Crystal	Symmetry	Method	Remark	Result
Cr2Ti2O7	P-1	ML-r²SCAN+U	without LO-TO splitting	ω$_{max}$(Γ) 790 cm⁻¹
K$_3$Ta(O$_2$)$_4$	I-42m, #121	ML-DFT-r2SCAN	-	Tr(κ$_L$)/3 of the isotopically pure material at room temperature (BTE, r2SCAN functional) 0.96 W/m-K